Estimated by a model fitted to DFT

ML-estimated HSE06 run on monoclinic HfO2, extra, interstitial iron atom next to an extra, interstitial oxygen atom finished: binding energy, neutral complex from neutral partners = 2.69 eV
ML-estimated HSE06 run on 4H-SiC, Li_i interstitial next to a Si atom at an interstitial site (remark: shallow levels aren't counted) finished: energy of the 0/-1 transition above the valence band top = 2.38 eV
surrogate HSE06 run on quartz (SiO2) (space group P3221), complex of N in place of one O atom and Y substituting for Si (remark: shallow levels aren't counted) finished: transition level above valence band (+2/+1) = 1.33 eV
ML-estimated r2SCAN run on bulk 2H-WSe2, Sn in interstitial configuration [0] finished: migration enthalpy = 1.22 eV
ML-estimated HSE06 run on wurtzite AlN, complex of one Cl atom in place of a host N atom and one Y atom in place of a host Al atom at nearest-neighbour separation finished: neutral binding energy = 0.4 eV
ML-predicted HSE06 run on bixbyite In2O3, substitutional S on the O site paired with a vacancy on the In sublattice at nearest-neighbour distance (remark: shallow levels aren't counted) finished: transition level above valence band (+2/+1) = 1.9 eV
estimated HSE06 run on β-Si3N4, Mg on Si's site next to Sn on Si's site finished: reaction energy gain for Mg_Si(0) + Sn_Si(0) + h⁺ → Mg_Si–Sn_Si(+1) = 0.39 eV
surrogate HSE06 run on α-CaF2, nitrogen in place of one fluorine atom next to a missing fluorine atom (remark: shallow levels aren't counted) finished: 0/-1 ionization level above the VBM = 4.56 eV
ML-HSE06 run on GeO2 (space group P42/mnm), Mn migration by the interstitial mechanism, rutile, charge 0 finished: migration barrier = 0.47 eV
estimated HSE06 run on silicon, extra, interstitial Cu atom next to a Na atom at an interstitial site (remark: shallow levels aren't counted) finished: transition level above valence band (+1/0) = 0.95 eV
surrogate r2SCAN run on InP (space group F-43m), Te migration by the vacancy mechanism, zinc-blende, on P's site, paired with a vacancy of P, charge -2 finished: migration energy = 2.61 eV
surrogate r2SCAN run on LiTaO3 (space group R3c), bromine migration by the interstitial mechanism, rhombohedral, charge +1 finished: migration energy = 1 eV
ML-predicted HSE06 run on anatase (TiO2), Li occupying one Ti site next to the C_Ti substitutional defect (remark: shallow levels aren't counted) finished: transition level below conduction band (0/-1) = 2.35 eV
estimated HSE06 run on hafnon, HfSiO4, Fe on Hf's site next to a vacancy of Si (remark: shallow levels aren't counted) finished: +1/0 thermodynamic level below the CBM = 6.37 eV
ML-estimated HSE06 run on wurtzite ZnO, complex of C on the O sublattice and an extra H atom between lattice sites at nearest-neighbour separation finished: charge-conserving binding energy for C_O(-1) + H_i(+1) → C_O–H_i(0) = 1.47 eV
ML-estimated HSE06 run on corundum (Al2O3), nearest-neighbour pair of Ge occupying one Al site and the C_i defect finished: pair binding energy at total charge +3 = -0.61 eV
ML-estimated HSE06 run on BN (space group F-43m), complex of lanthanum in place of one boron atom and lanthanum on the boron site finished: binding energy for E_F pinned at mid-gap = 0.26 eV
ML-predicted HSE06 run on ZrSiO4, Cl_O + V_O complex [-1], zircon-type finished: migration barrier = 4.48 eV
ML-predicted HSE06 run on zinc-blende GaAs, F occupying one As site and one Cu atom in an interstitial position side by side finished: binding energy (positive if they attract) (Fermi level at the conduction band's bottom) = 1.58 eV
surrogate HSE06 run on rhombohedral LaAlO3, Mo on La's site next to a vacancy of O (remark: shallow levels aren't counted) finished: +1/0 level relative to the VBM = 3.85 eV
ML-HSE06 run on rutile SnO2, Ag on Sn's site next to W on Sn's site finished: binding energy (Fermi level at the conduction band's bottom) = 2.24 eV
estimated HSE06 run on zinc-blende AlAs (space group F-43m), first-neighbour pair formed by the N interstitial and the C_As substitutional defect (remark: shallow levels aren't counted) finished: ε(-1/-2) above the valence band maximum = 1.52 eV
estimated HSE06 run on bulk 2H-MoS2, complex of one Ga atom in place of a host Mo atom and W on the Mo sublattice at nearest-neighbour separation (remark: shallow levels aren't counted) finished: ε(0/-1) measured down from the conduction band edge = 1.26 eV
ML-estimated HSE06 run on zinc-blende ZnTe, Se_Te-V_Zn pair (remark: shallow levels aren't counted) finished: charge transition level (0/-1) below the conduction band minimum = 1.92 eV